Estimates for ideal, clean interfaces

* tungsten(110) [Im-3m] deposited on boron suboxide (0001) [R-3m]: ML-predicted r2SCAN+rVV10 (remark: this method failed a lab check: work of separation) work of separation 4.13 J/m²
* magnesium sulfide (100) [Fm-3m] deposited on chromia(01-12) [R-3c]: ML-predicted r2SCAN+rVV10 work of separation 1.77 J/m²
* Fddd TiGe2(111) on P-4m2 InGaAs2(100) [zincblende (110)]: ML-predicted r2SCAN+rVV10 (remark: this method failed a lab check: work of separation) work of separation 0.96 J/m²
* lanthanum aluminate (01-12) [R-3c] deposited on Bi₂GeO₅(100) [Cmc2₁]: ML-predicted r2SCAN+rVV10 work of separation 1.93 J/m²
* gallium germanium telluride (0001) [R-3m] deposited on silver(III) oxide (110) [Fdd2]: ML-predicted r2SCAN+rVV10 work of separation 1.24 J/m²
* indium(I) iodide (001) [Cmcm] deposited on zinc metavanadate (001) [C2/m]: ML-predicted r2SCAN+rVV10 work of separation 0.37 J/m²
* Zr₅Al₃C(10-10) [P6₃/mcm] deposited on AlInAs₂(112) [P-4m2] [zincblende (110)]: ML-predicted r2SCAN+rVV10 (remark: this method failed a lab check: work of separation) work of separation 2.08 J/m²
* NdCd(111) [Pm-3m] deposited on Nb₅N₆(0001) [P6₃/mcm]: ML-predicted r2SCAN+rVV10 work of separation 3.32 J/m²
* Bi₄Se₃(0001) [R-3m] deposited on TiGa₃(112) [I4/mmm]: ML-predicted r2SCAN+rVV10 work of separation 0.84 J/m²
* vanadium(110) coating on lithium gallate (010): ML-predicted r2SCAN+rVV10 (remark: this method failed a lab check: a work of adhesion's change between two substrates) work of separation 2.92 J/m²
* gold(111) [Fm-3m] deposited on trichromium silicide (111) [Pm-3n]: ML-predicted r2SCAN+rVV10 work of separation 3.4 J/m²
* Fd-3m PrMg2(110) on Imma BaAg2(112): ML-predicted r2SCAN+rVV10 work of separation 1.58 J/m²
* ruthenium aluminide (100) [Pm-3m] deposited on niobium arsenide (101) [I4₁md]: ML-predicted r2SCAN+rVV10 work of separation 4.89 J/m²
* NbGa₃(101) [I4/mmm] deposited on calcium titanate (010) [Pnma]: ML-predicted r2SCAN+rVV10 (remark: this method failed a lab check: work of separation) work of separation 1.1 J/m²
* Nb₅Ge₃(211) [I4/mcm] deposited on dysprosium(10-10) [P6₃/mmc]: ML-predicted r2SCAN+rVV10 work of separation 3.05 J/m²
* Pm-3m BaSnO3(110) on Pnma CaSnO3(001): ML-predicted r2SCAN+rVV10 work of separation 3.18 J/m²
* tantalum hemicarbide (01-11) [P-3m1] deposited on scandium vanadate (110) [I4₁/amd]: ML-predicted r2SCAN+rVV10 (remark: this method failed a lab check: work of separation) work of separation 1.94 J/m²
* Fm-3m Fe3Si(111) on Pm-3m NiAl(110): ML-predicted r2SCAN+rVV10 work of separation 2.99 J/m²
* cobalt aluminide (110) [Pm-3m] deposited on hafnium trisulfide (001) [P2₁/m]: ML-predicted r2SCAN+rVV10 (remark: this method failed a lab check: work of separation) work of separation 1.23 J/m²
* hafnium monosilicide (001) [Pnma] deposited on yttrium monosilicide (111) [Cmcm]: ML-predicted r2SCAN+rVV10 work of separation 2.1 J/m²
* cadmium chloride (0001) [R-3m] deposited on RbDyO₂(10-14) [R-3m]: ML-predicted r2SCAN+rVV10 work of separation 0.35 J/m²
* nickel disilicide (111) [Fm-3m] deposited on platinum(110) [Fm-3m]: ML-predicted r2SCAN+rVV10 work of separation 4.44 J/m²
* Pm-3m BaZrO3(100) on P-4m2 AlInP2(001) [zincblende (100)]: ML-predicted r2SCAN+rVV10 work of separation 1.25 J/m²
* P63/mmc AlTi4N3(0001) on I-4 Ni3P(101): ML-predicted r2SCAN+rVV10 work of separation 5.02 J/m²